Machine-learning estimates, not calculations

At the surrogate HSE06 level, a Na_i interstitial beside interstitial Be in c-Si shows a binding energy of the +1 complex of 0.41 eV. At the ML-HSE06 level, a complex of interstitial Cu and interstitial Fe in monoclinic HfO2 shows an equilibrium binding energy at the host's own trapped hole's level of -2.09 eV. At the ML-estimated HSE06 level, Ga on As's site next to Hf on Ga's site in CuAu-type InGaAs2 (an ordered alloy) (remark: shallow levels aren't counted) shows a +1/0 ionization level above the VBM of 0.04 eV. According to ML-HSE06, aluminum at a titanium site next to antimony in place of one titanium atom in anatase TiO2 (I41/amd) has a neutral complex dissociation energy of 3.07 eV. According to ML-HSE06, As on Ga's site next to Sn on Ga's site in InGaZnO4 (P2/m) (an ordered alloy) has a charge-conserving binding energy for As_Ga(+2) + Sn_Ga(+1) → As_Ga–Sn_Ga(+3) of -0.68 eV. At the surrogate HSE06 level, P substituting for C next to an extra, interstitial Mn atom in diamond shows a fixed-charge binding energy (q = +2) of -0.82 eV. According to ML-predicted HSE06, Be on Mo's site next to Li on Mo's site in 2H-MoS2 (P63/mmc) has a binding energy with the Fermi level at mid-gap of 0.81 eV. At the estimated HSE06 level, the nearest-neighbour configuration of one Li atom in place of a host Ca atom and substitutional O on the F site in fluorite CaF2 shows a binding energy (positive if they attract) (between neutral defects) of 2.06 eV. At the estimated r2SCAN level, Pd migration by the vacancy mechanism in TaC (Fm-3m) (rock-salt, on C's site, paired with a vacancy of C) shows a diffusion barrier of 3.91 eV. According to ML-predicted HSE06, a nearest-neighbor pair of Nb at a Sn site and Fe replacing a Sn atom in rutile SnO2 has an energy lowering upon pairing, Fe_Sn(+1) + Nb_Sn(+1) → Fe_Sn–Nb_Sn(+2) of -0.17 eV. At the estimated HSE06 level, Ga on Al's site next to interstitial H in zinc-blende AlAs (F-43m) shows a neutral-state association energy of 0.07 eV. At the ML-HSE06 level, a single Na interstitial paired with Na occupying one Al site at nearest-neighbour distance in θ-Al2O3 shows a charge-conserving binding energy for Na_Al(-2) + Na_i(+1) → Na_Al–Na_i(-1) of 1.54 eV. According to estimated HSE06, the In_C-Y_C complex in 4H-SiC has a binding energy when E_F lies at mid-gap of 1.29 eV. According to ML-estimated r2SCAN, N migration by the interstitial mechanism in ZrO2 (P21/c) (monoclinic, charge +1) has an energy barrier for diffusion (excluding formation) of 2.32 eV. According to ML-predicted HSE06, Be at an interstitial site as a nearest neighbour of Mo occupying one In site in c-In2O3 (remark: shallow levels aren't counted) has a ε(+2/+1) − E_V of 2.52 eV. At the ML-estimated HSE06 level, substitutional Bi on the Ge sublattice paired with a vacancy on the Ge site in diamond-cubic Ge (Fd-3m) shows an energy released by the reaction Bi_Ge(+1) + v_Ge(-3) → Bi_Ge–v_Ge(-2) of 1.64 eV. At the surrogate HSE06 level, a carbon atom occupying a silicon site next to a Na_i interstitial in zinc-blende SiGe (an ordered alloy) shows a neutral-state association energy of -0.04 eV. According to ML-predicted r2SCAN, As hopping via vacancies in W (Im-3m) (bcc, on W's site, paired with a vacancy of W) has a migration barrier of 2.11 eV. According to surrogate HSE06, the Zn_Si-N_i pair in α-quartz SiO2 has a binding energy (positive if they attract) (Zn_Si(-2) + N_i(-1) → Zn_Si–N_i(-3)) of -1.53 eV. At the surrogate HSE06 level, a Ti_Mg substitution beside substitutional S on the O sublattice in MgO (Fm-3m) shows a binding energy of the pair in charge state +1 of 0.36 eV. At the ML-HSE06 level, Sr on the Si sublattice immediately neighbouring the Re_Zr substitutional defect in zircon-type ZrSiO4 shows a pair binding energy at total charge -3 of -0.07 eV. At the ML-estimated HSE06 level, Ag on the Zn sublattice and an interstitial Cu atom side by side in wurtzite ZnO (P63mc) (remark: shallow levels aren't counted) shows a +2/+1 level below the conduction band minimum of 2.29 eV. According to ML-HSE06, the first-neighbour pair formed by C substituting for N and Mn occupying one Al site in wurtzite AlN has an equilibrium binding energy at the valence band's top of -0.28 eV. According to ML-predicted HSE06, a K_Ga substitution beside fluorine at a nitrogen site in wurtzite GaN (remark: shallow levels aren't counted) has a +2/+1 level relative to the VBM of 0.23 eV. At the ML-estimated HSE06 level, Mg substituting for Ge with an extra Mn atom between lattice sites as its nearest neighbour in alpha-quartz GeO2 (P3121) (remark: shallow levels aren't counted) shows a 0/-1 level, VBM-referenced of 3.97 eV. According to ML-HSE06, a nearest-neighbor pair of an Al atom occupying a Hf site and Ag on the Hf site in HfZrO4 (Pc) (an ordered alloy) (remark: shallow levels aren't counted) has a location of ε(0/-1) above the valence band edge of 0.97 eV. At the estimated HSE06 level, interstitial Ni paired with a single H interstitial at nearest-neighbour distance in zinc-blende InP shows a pair binding energy at total charge -1 of 0.53 eV. At the surrogate HSE06 level, the P_B-Li_i complex in hexagonal BN shows a binding energy of the complex formed via P_B(0) + Li_i(+1) → P_B–Li_i(+1) of 1.12 eV. At the estimated HSE06 level, the nearest-neighbour configuration of a single Cl atom replacing O and a single Te atom replacing O in hexagonal La2O3 (P-3m1) shows a fixed-charge binding energy for Cl_O(+1) + Te_O(+6) → Cl_O–Te_O(+7) of -0.14 eV. According to ML-HSE06, C on Te's site next to Sr on Zn's site in zinc-blende ZnTe (remark: shallow levels aren't counted) has a thermodynamic charge transition level (0/-2) from the valence band of 0.42 eV. At the ML-estimated r2SCAN level, Bi migration by the interstitial mechanism in Si3N4 (P63/m) (β-phase, charge +1) shows a long-range migration barrier of 0.15 eV. At the surrogate HSE06 level, substitutional B on the Ga site and I occupying one O site on neighbouring sites in β-Ga2O3 (remark: shallow levels aren't counted) shows a transition level below conduction band (+4/+3) of 3.84 eV.